Estimates for ideal, clean interfaces

We ran ML-estimated r2SCAN+rVV10 on a Pa-3 MgSe<sub>2</sub>(100)/P4<sub>2</sub>/mnm CoF<sub>2</sub>(100) junction and found that its work of separation is 1.04 J/m².

When a P4/mmm MnIr(112)/P4/mmm MnPt(001) junction is calculated with ML-estimated r2SCAN+rVV10, the work of separation is 4.02 J/m².

We ran ML-estimated r2SCAN+rVV10 on Pnma Ni2Ge(100) on P63/mmc NiAs(10-11) and found that its work of separation is 2.46 J/m².

We ran ML-estimated r2SCAN+rVV10 on a R3m BaTiO<sub>3</sub>(11-20)/Pm-3m BaZrO<sub>3</sub>(110) junction and found that its work of separation is 2.87 J/m².

When a Pnma NiSi(011)/Pm-3m SrTl(100) junction is calculated with ML-estimated r2SCAN+rVV10, the work of separation is 2.16 J/m².

When I4/mcm TiSb2(101) on Pnma PdGe(101) is calculated with ML-estimated r2SCAN+rVV10, the work of separation is 1.72 J/m².

We ran ML-estimated r2SCAN+rVV10 on a P4/mbm KAlF<sub>4</sub>(102)/Pca2<sub>1</sub> ZrO<sub>2</sub>(210) junction and found that its work of separation is 0.96 J/m².

We ran ML-estimated r2SCAN+rVV10 on a Pm-3m ThRh<sub>3</sub>(100)/Fm-3m Co(110) junction and found that its work of separation is 4.24 J/m².